Note: every value here is a machine-learned estimate of the named method's result; none was calculated or measured. Some random noise has been added.

At the ML-predicted r2SCAN level, the impurity-modified work of separation for Zn(0001) deposited over an amount of O equivalent to 3/4 ML on corundum-type Al2O3(0001) (remark: not checked against measurements) is 1.0 J/m2.
When the first-neighbour pair formed by a single Sc atom replacing Ge and Br at a site normally held by O in GeO2 (P3121) is treated with ML-predicted HSE06, the pair stabilization energy (energy saved by combining two neutral defects into a neutral complex) is about 5.0 eV.
ML-predicted r2SCAN predicts the energy of segregation (dopant at the optimal interface site minus dopant in the semiconductor) for the Sc5Si3 (Mn5Si3 type)/Si(111) heterointerface hosting a single In atom replacing Si (remark: an idealized interface) to be -1.2 eV.
Method: ML-predicted HSE06; property: neutral-pair binding energy (positive when the pair is more stable than its separate neutral parts); structure: Au at an interstitial site with an interstitial H atom as its nearest neighbour in ZrSiO4 (I41/amd); value: 2.7 eV.
ML-predicted HSE06 trap binding energy (last interstitial only, all species neutral, positive if trapped) for Mn at an interstitial site added to a monovacancy with one C substituted in its first shell in silicon: 4.1 eV.
Method: ML-predicted HSE06; property: neutral-pair binding energy (positive when the pair is more stable than its separate neutral parts); structure: substitutional Cr on the Si site as a nearest neighbour of the Cr-on-Si substitution in SiGe; value: 0.2 eV.
Density functional theory with ML-predicted HSE06 puts the neutral complex binding energy for one S atom in an interstitial position with Ti on the Ca sublattice as its nearest neighbour in fluorite CaF2 at about 6.45 eV.
ML-predicted r2SCAN+rVV10 relaxed adhesion energy (work per area to split the interface, minimized over which surface keeps the impurity) for tetragonal zirconia-type ZrO2(101) covered first with 7.7e14 atoms/cm² of H and then with Pd(001) (remark: this method failed a lab check: a work of adhesion's change between two substrates): 0.8 J/m².
Within ML-predicted HSE06, the defect-pair binding energy for the Na_Al substitutional defect as a nearest neighbour of an extra Al atom between lattice sites in α-Al2O3 (remark: all defects neutral) comes to 8.9 eV.
Here the neutral binding energy (referenced to the two isolated neutral defects, positive if pairing is favoured) for the Ti-on-Ga substitution in the first coordination shell of a single Zn atom replacing Ga in InGaAs2 is given by ML-predicted HSE06 as 1.00 eV.
Checked the ML-predicted HSE06 binding energy (neutral pair relative to its separate neutral parts, positive if bound) for Br on the Se sublattice and substitutional Pt on the Mo site in adjacent positions in the monolayer MoSe2 lattice and got about 2.15 eV.
Evaluating the relaxed interfacial work of separation for Cu(001) on Ta-ended TaB2(0001) (aluminium diboride structure) with Al impurities at 2.3e14 cm⁻² trapped beneath the film (remark: this method has passed no lab check, and failed one on pairs that react) with ML-predicted r2SCAN+rVV10 gives about 4.5 J/m2.
Here the segregation energy (negative when the best interface site is more stable than a site inside the semiconductor) for interstitial vanadium where Y meets SiGe(001) (remark: an idealized interface) is given by ML-predicted r2SCAN as -2.04 eV.
This section concerns a single Hf interstitial and a single B interstitial in adjacent positions in the diamond lattice, whose binding energy (neutral pair relative to its separate neutral parts, positive if bound) in ML-predicted HSE06 is 4.28 eV.
